Estimates, from a fitted model

# ML-estimated volume per atom [Å³ per atom]; ML-estimated shear modulus [GPa]; ML-estimated bulk modulus [gigapascals]; ML-estimated formation enthalpy [eV/atom]
Nd2NaRu0.8Nb0.2O6 | 12.89, 55, 115, -2.7
Pr0.4Eu0.6PtMg | 22.6, 27.6, 67, -0.9
Cd2H3C2MoN3O5 | 11.96, 16.6, 44.2, -0.9
F6K2Sn | 15.23, 13.9, 26.3, -3.0
AlO4ScSr | 12.46, 77, 134, -3.6
Na5CuO4Cl2 | 16.20, 16.8, 34.7, -1.6
La2.2Nd0.8AsS5Br2 | 25.5, 22.5, 47.8, -1.9
orthorhombic VNiB3 [Cmcm] | 8.03, 171, 249, -0.56
K2Eu | 64.0, 2.15, 5.3, 0.05
DyCuGe | 18.80, 56, 93, -0.69
TiCl3BO5 | 17.30, 13.1, 20.0, -1.6
K2MgGe3Se8 | 28.4, 10.8, 20.1, -0.79
K2NiH4Se2O10 | 12.48, 18.4, 32.1, -1.2
Cs2PdF4 | 23.3, 9.5, 21.6, -2.4
BaGeH6O6 | 10.43, 19.4, 37.3, -1.6
WSeF4 | 18.19, 8.5, 15.1, -2.1
LiH2As3O | 17.09, 10.9, 16.8, -0.49
Rb2Er2S3O5 | 18.61, 28.7, 58, -2.4
Sr0.8Ca0.2BPO5 | 11.59, 53, 96, -3.0
monoclinic Bi8Cd3S15 [C2/c] | 24.8, 19.9, 41.2, -0.41
Na2Zn6Cr2Ru2O17 | 12.21, 34.5, 92, -1.7
Y6Au2S | 25.8, 26.6, 70, -0.9
Sr2MnSb2HO9 | 12.44, 56, 112, -2.2
CrH11C6I2Cl3 | 14.53, 5.3, 10.4, -0.23
Co3K2P3HO12 | 12.75, 29.9, 53, -2.2
Nd2NaTe6Ru | 28.3, 20.5, 47.1, -1.0
BaCaB5H2BrO10 | 11.35, 35.6, 65, -2.6
Mn3As2H26O6S6N8 | 10.91, 10.4, 21.0, -0.58
monoclinic KH5C6Br2O6 [P21/c] | 12.87, 6.8, 12.1, -0.70
H6C11Br | 11.14, 5.5, 11.8, 0.09
Al0.25Ge0.75 | 19.51, 37.8, 68, -0.04
MgCu2B2Rh6S8 | 15.15, 43.7, 134, -0.53